- BaMgAgRe (space group R3m): ML-r2SCAN width of hyperbolic range 0.00 eV
- C4H6ClRbN2 (space group No. 29): ML-r²SCAN+rVV10 shifted to the HSE06 gap onset of direct absorption at 1 per μm 6.2 eV